Estimated by a model fitted to DFT

* BN (boron nitride) (F-43m), Be incorporated on the B sublattice paired with Cl incorporated on the N sublattice: estimated HSE06 pair binding energy for (Be_B–Cl_N)⁺ formed from Be_B⁻ + Cl_N²⁺ (> 0 is attractive) 2.11 eV
* CuAu-I ordered InGaAs2 (P-4m2), vacancy of In next to interstitial F, an ordered alloy: surrogate HSE06 (remark: shallow levels aren't counted) (−/2−) thermodynamic transition level above the valence band edge 0.56 eV
* InP (indium phosphide), C incorporated on the P sublattice paired with a Fe interstitial defect: surrogate HSE06 pair binding energy for (C_P–Fe_i)⁰ formed from C_P⁻ + Fe_i⁺ (> 0 is attractive) 0.65 eV
* α-alumina, Al self-interstitial paired with a Mn interstitial defect: ML-estimated HSE06 pair binding energy for (Al_i–Mn_i)³⁺ formed from Al_i³⁺ + Mn_i⁰ (> 0 is attractive) 1.02 eV
* monoclinic zirconia (P2_1/c), Cd incorporated on the Zr sublattice paired with a F interstitial defect: ML-predicted HSE06 (remark: shallow levels aren't counted) (−/3−) thermodynamic transition level above the valence band edge 1.94 eV
* 3C-silicon carbide, Ti_i diffusion, charge state +1: ML-HSE06 migration barrier 2.37 eV
* GaAs (gallium arsenide), B incorporated on the Ga sublattice paired with F incorporated on the As sublattice: ML-predicted HSE06 pair binding energy for (B_Ga–F_As)²⁻ formed from B_Ga⁰ + F_As²⁻ (> 0 is attractive) 0.44 eV
* rutile tin dioxide, K_i diffusion, charge state +1: surrogate r2SCAN migration barrier 0.43 eV
* GaP (gallium phosphide), C_i diffusion, charge state -2: surrogate HSE06 migration barrier 1.22 eV
* cubic scandium oxide (Ia-3), F incorporated on the O sublattice paired with La incorporated on the Sc sublattice: ML-predicted HSE06 (remark: shallow levels aren't counted) (−/3−) thermodynamic transition level above the valence band edge 5.61 eV
* ZrSiO4 (zirconium silicate) (I4_1/amd), Cd incorporated on the Zr sublattice paired with Lu incorporated on the Si sublattice: surrogate HSE06 pair binding energy for (Cd_Zr–Lu_Si)²⁻ formed from Cd_Zr⁻ + Lu_Si⁻ (> 0 is attractive) 0.34 eV
* rhombohedral lithium tantalate, Se_i diffusion, charge state +2: surrogate r2SCAN migration barrier 1.62 eV
* anatase titanium dioxide, Cl_i diffusion, charge state +3: estimated r2SCAN migration barrier 1.34 eV
* alpha-quartz silica, Ge incorporated on the Si sublattice paired with a C interstitial defect: ML-predicted HSE06 (remark: shallow levels aren't counted) (0/−) thermodynamic transition level below the conduction band edge 2.5 eV
* A-lanthanum oxide, Si incorporated on the La sublattice paired with Sn incorporated on the La sublattice: estimated HSE06 pair binding energy for (Si_La–Sn_La)²⁺ formed from Si_La⁺ + Sn_La⁺ (> 0 is attractive) 0.32 eV
* CdTe (F-43m), Be migration by the vacancy mechanism, zinc-blende, on Cd's site, paired with a vacancy of Cd, charge -2: ML-estimated HSE06 migration barrier 1.63 eV